# Surrogate-model predictions for possibly hypothetical materials (not simulated directly)

Compound & Theory & Remark & Ideal work of separation [J m⁻²] \\
\hline
tetragonal CdGeAs$_2$(100) on chalcopyrite MgGeP$_2$(110) & ML-r²SCAN+rVV10 & this method failed a lab check & 0.94 \\
Fd-3m C(110) on C2/c GdNbO4(010) & ML-r²SCAN+rVV10 & this method failed a lab check & 1.11 \\
Fm-3m NaCl(100) on P4/nmm BaHfN2(001) & ML-r²SCAN+rVV10 & this method failed a lab check & 0.50 \\
fluorite-type PtIn$_2$(111) on cubic FeNi$_3$(111) & ML-r²SCAN+rVV10 & this method failed a lab check & 2.46 \\
cubic LiBr(100) on PbFCl-type CaHBr(001) & ML-r²SCAN+rVV10 & this method failed a lab check & 0.24 \\
P63/mmc TaS2(0001) on P-6m2 WN(0001) & ML-r²SCAN+rVV10 & this method failed a lab check & 2.94 \\
monoclinic ScNbO$_4$(010) on orthorhombic Cd$_2$GeAs$_4$(001) & ML-r²SCAN+rVV10 & this method failed a lab check & 0.47 \\
cubic LaSe(100) on marcasite-type CuSe$_2$(010), coincidence cell 3 & ML-r²SCAN+rVV10 & this method failed a lab check & 2.10 \\
MoSi2-type TaNi$_2$(001) on hexagonal HfB$_2$(11$\bar{2}$0) & ML-r²SCAN+rVV10 & this method failed a lab check & 4.91 \\
orthorhombic As$_2$O$_5$(101) on tetragonal GeO$_2$(110) & ML-r²SCAN+rVV10 & this method failed a lab check & 0.86 \\
P63/mmc PtSb(10-10) on P63/m Ca5P3O12F(0001) & ML-r²SCAN+rVV10 & this method failed a lab check & 0.36 \\
tetragonal Zr$_3$Si(110) on tetragonal HfO$_2$(100) & ML-r²SCAN+rVV10 & this method failed a lab check & 2.46 \\
delafossite PtCoO$_2$(0001) on orthorhombic Sr$_3$GeO(100) & ML-r²SCAN+rVV10 & this method failed a lab check & 3.23 \\
cubic Li$_2$S(111) on CsCl-type TlCl(110) & ML-r²SCAN+rVV10 & this method failed a lab check & 0.45 \\
orthorhombic La$_3$TaO$_7$(001) on cubic PdCu$_3$(110) & ML-r²SCAN+rVV10 & this method failed a lab check & 1.66 \\
cubic TmMg(111) on rhombohedral Bi$_2$Te$_2$Se(0001) & ML-r²SCAN+rVV10 & this method failed a lab check & 2.39 \\
P63mc AlN(10-10) on Fm-3m RbI(110), fit 3 & ML-r²SCAN+rVV10 & this method failed a lab check & 0.54 \\
P63/mmc ScTe(10-10) on Fd-3m LaNi2(111) & ML-r²SCAN+rVV10 & this method failed a lab check & 1.39 \\
tetragonal TeO$_2$(100) on antifluorite K$_2$Po(111) & ML-r²SCAN+rVV10 & this method failed a lab check & 0.61 \\
rhombohedral AlF$_3$(0001) on trigonal SiO$_2$(10$\bar{1}$0) & ML-r²SCAN+rVV10 & this method failed a lab check & 2.85 \\
body-centered tetragonal In(101) on C49 ZrSi$_2$(010) & ML-r²SCAN+rVV10 & this method failed a lab check & 2.05 \\
fluorite CaF$_2$(111) on tetragonal BiOBr(001) & ML-r²SCAN+rVV10 & this method failed a lab check & 0.22 \\
body-centered tetragonal In(110) on hexagonal Tm(0001) & ML-r²SCAN+rVV10 & this method failed a lab check & 2.35 \\
zinc-blende AlSb(111)B on trigonal TiTe$_2$(0001) & ML-r²SCAN+rVV10 & this method failed a lab check & 0.46 \\
orthorhombic Cu$_3$Ge(100) on cubic CdTe(110) & ML-r²SCAN+rVV10 & this method failed a lab check & 0.76 \\
Pm-3m RbGeI3(100) on P6/mmm ZrB2(11-20), fit 4 & ML-r²SCAN+rVV10 & this method failed a lab check & 1.52 \\
tetragonal SrWO$_4$(001) on orthorhombic PtF$_4$(110) & ML-r²SCAN+rVV10 & this method failed a lab check & 0.89 \\
P63/mmc Ti2AlC(0001) on F-43m ZnTe(111)B & ML-r²SCAN+rVV10 & this method failed a lab check & 2.82 \\
cubic YSb(100) on cubic BaSe(100), coincidence cell 2 & ML-r²SCAN+rVV10 & this method failed a lab check & 0.59 \\
hexagonal WSe$_2$(0001) on monoclinic LuTaO$_4$(010) & ML-r²SCAN+rVV10 & this method failed a lab check & 0.32 \\
Fm-3m Al(111) on P4/mmm TiAlN2(110) [rock salt (100)], fit 4 & ML-r²SCAN+rVV10 & this method failed a lab check & 1.38 \\
F-43m CdS(110) on P31c Si3N4(10-10) & ML-r²SCAN+rVV10 & this method failed a lab check & 1.32 \\